A fitted model's guesses (not calculations).

Au(111) contact to single-layer ZrS3 by ML-r²SCAN+rVV10 => rigid work of separation 0.53 J m-2
cubic TiMn3O4 in Pm-3m, no. 221 by ML-hybrid DFT (HSE06) => predicted electronic band gap 0.69 eV
Ni25Ge9 in P-3 by ML-PBEsol + SOC => bulk resistivity at room temperature 56 μΩ cm
orthorhombic Sr3Ca10Si3Ge2P10(010) surface in Pca21, no. 29, from the bulk band edges by ML-DFT (r2SCAN) => ionisation energy 2.84 eV